compound, symmetry, system, theory, remark, result
Hf₃Mn₂Nb₂Si₇, #2, -, ML-PBEsol, -, phonon-limited resistivity at 300 K 110 μΩ cm
HgMg₂S₃, #36, (100) surface, ML-r²SCAN+rVV10, -, ionization energy 6.7 eV
Al7GaGe2Te8, I-42d, "(110) surface, from the bulk band edges", ML-r²SCAN+rVV10, -, ionization energy 5.2 eV
"glassy Ta₂O₅-SiO₂-MgO-La₂O₃ (36.6 mol% Ta₂O₅, 5.5 mol% MgO and 1.4 mol% La₂O₃, balance SiO₂)", -, -, ML-r²SCAN, a learned potential made the glass, estimated gap with tail states 3.8 eV
Na3GeTe3, P-1, (001) surface, ML-r²SCAN+rVV10, -, surface energy 0.3 J/m²
As₄Ga₂Sr₃, #15, "Ga-site vacancy (VGa), Δμ at the growth limit of lowest defect ΔHf", ML-r²SCAN+rVV10 with HSE06 band edges, further charges may be stable, formation energy with Fermi level in mid gap 1.2 eV
B₂Hf₂N₂Ti, #150, -, ML-r²SCAN, -, estimated band gap 0.0 eV
InSbSeZn, #160, -, ML-r²SCAN+rVV10, -, mean lattice thermal conductivity with one isotope of each element at 300 K by the Boltzmann equation in r2SCAN 5 W/(m K)
stack of two CrCuP₂Se₆ monolayers, -, -, ML-r²SCAN+rVV10, this method failed a lab check, work of separation 0.27 J/m²
bilayer Hf5P2Te4, -, -, ML-r²SCAN+rVV10, this method failed a lab check, work of separation 0.38 J/m²
BeMgS₄Zn₂, #121, -, ML-GW (G0W0 from r²SCAN), -, estimated band gap 4.7 eV
zirconium disulfide monolayer/rhodium (100) interface, -, -, ML-r²SCAN+rVV10, -, unrelaxed work of separation 2.3 J/m²
Fm-3m PbF2(110) on P63mc BeO(10-10), -, -, ML-r²SCAN+rVV10, this method failed a lab check, work of separation 1.0 J/m²
amorphous Al58Zr42 oxynitride with 25% N, -, -, ML-r²SCAN+rVV10, a learned potential made the glass, formation energy -2.9 eV/atom
Be₄Cu₃F₂LiPt₆, #81, -, ML-r²SCAN, -, plasma frequency 4.1 eV
interface of CdS₀.₁₂₅Te₀.₈₇₅ with Hg₀.₆₈₇₅Cd₀.₁₂₅Mg₀.₁₈₇₅S₀.₀₆₂₅Te₀.₉₃₇₅ on CdTe(001), -, -, ML-HSE06 + SOC, this method failed a lab check, electron barrier from the first layer into the second -0.6 eV